To the reader: each result here is what a machine-learned model estimates the named functional would give, not a calculation or measurement. Some random noise has been added.

The ML-estimated r2SCAN+rVV10 prediction for the relaxed adhesion energy (work per area to split the interface, minimized over which surface keeps the impurity) of W(110) in contact with YF3(001) (β-YF3 structure) across an interface containing 4.6 Cr atoms per square nanometre (remark: this method failed a lab check: a work of adhesion's change between two substrates) is about 1.5 J/m².
If you need the pairing energy (isolated neutral defects minus neutral pair, positive if bound) for litharge-type SnO with the Sr_Sn substitutional defect sitting right next to the Pt_i defect, ML-estimated HSE06 gives about 0.47 eV.
The ML-estimated r2SCAN relaxed film-substrate work of separation for an overlayer of Ru(0001) on TaB(111) (CrB structure) with 11.5 N atoms per square nanometre at the buried interface (remark: not checked against measurements) is 1.3 J/m2.
ML-estimated r2SCAN+rVV10 predicts the work of adhesion (energy per area to part the interface into relaxed surfaces, leaving the impurity where the energy is lower) for the TiN(001)/ZrO2(210) (polar orthorhombic hafnia structure) interface after the addition of S at 11.2 atoms per nm² (remark: this method failed a lab check: a work of adhesion's change between two substrates) to be 0.7 J/m².
For Bi substituting for Ge at an interface site in the Ni2Ge/Ge(001) stack (remark: an idealized interface), the minimum segregation energy (interface minus semiconductor interior, at the most favourable site) at the ML-estimated r2SCAN level of theory is about -1.6 eV.
In ML-estimated r2SCAN+rVV10, the interfacial work of separation associated with an overlayer of Cu(001) on ZrC(110) (rock salt structure) with 10.2 B atoms per square nanometre at the buried interface (remark: this method has passed no lab check, and failed one on pairs that react) is about 2.6 J/m2.
ML-estimated HSE06 predicts the association energy (energy released on pairing, with all species neutral) for a complex of a substitutional Nb atom and Pd at an interstitial site at nearest-neighbour separation in silicon to be 1.9 eV.
The ML-estimated HSE06 data give the neutral complex binding energy for a single Cu atom replacing Ge in the first coordination shell of Zn at an interstitial site in Ge as 2.1 eV.
Method: ML-estimated HSE06; property: neutral-state binding energy; structure: Fe at an interstitial site immediately neighbouring F on the Ge sublattice in germanium; value: 2.12 eV.
The ML-estimated r2SCAN data give the segregation energy (best interface site versus semiconductor bulk, negative values favour pile-up) for the Pt interstitial at the Ge(001) face beneath a layer of amorphous HfO2 (remark: an idealized interface; a learned potential made the glass) as -0.76 eV.
